{"compound": "NbPt2/GaP(110) contact", "method": "ML-r²SCAN", "interface energy [J/m²]": 0.98}